Properties predicted by machine learning for known or invented materials (not calculations).

[ML-r²SCAN+rVV10] SnS in Ama2, (010) surface: ionization potential (IP) = 4.7 eV
[ML-r2SCAN] Cs3Al3Te2S4 in C2/c, (010) surface: ionization potential (IP) = 4.3 eV
[ML-r²SCAN+rVV10] (0 0 1) MgSrCs8I12 surface in No. 4: ionization potential (IP) = 5.4 eV
[ML-r2SCAN] (1 0 0) NpLiKTe3 surface in No. 11: ionization potential (IP) = 3.6 eV
[ML-r2SCAN] (1 1 0) TlCs2SbCl6 surface in No. 225: ionization potential (IP) = 5.4 eV
[ML-r2SCAN] (2 0 1) Y2Ba3F12 surface in No. 127: ionization potential (IP) = 7.9 eV
[ML-r2SCAN] (1 0 0) In3Ba3N5 surface in No. 15: ionization potential (IP) = 2.5 eV
[ML-r2SCAN] (1 2 1) TlLi3Se2 surface in No. 72: ionization potential (IP) = 4.7 eV
[ML-r2SCAN] (1 1 0) IrCuSr3O6 surface in No. 15: ionization potential (IP) = 2.5 eV
[ML-r²SCAN+rVV10] (0 3 1) AgK2TeSe2Cl surface in No. 38: ionization potential (IP) = 4.5 eV
[ML-r²SCAN+rVV10] (1 1 1) AlAsTe surface in No. 198: ionization potential (IP) = 5.2 eV
[ML-r2SCAN] (1 0 0) AlSmLi2Se4 surface in No. 121 (remark: 4f levels left out): ionization potential (IP) = 6.5 eV
[ML-r2SCAN] (1 0 -2) CuGaO5As surface in No. 14: ionization potential (IP) = 6.9 eV
[ML-r²SCAN+rVV10] (1 0 1) GeSe4 surface in No. 81: ionization potential (IP) = 5.6 eV
[ML-r²SCAN+rVV10] (1 0 2) bismuth zinc titanate surface in No. 99: ionization potential (IP) = 6.0 eV
[ML-r2SCAN] SrSiAg2HgSe5 in Fd-3, (110) surface: ionization potential (IP) = 5.1 eV